Machine-learning estimates, not calculations

the Hf$_{3}$Ge$_{2}$ (110)/NbSe$_{2}$ (0001) interface was studied in ML-r²SCAN+rVV10, where its ideal work of separation equals 1.78 J/m2.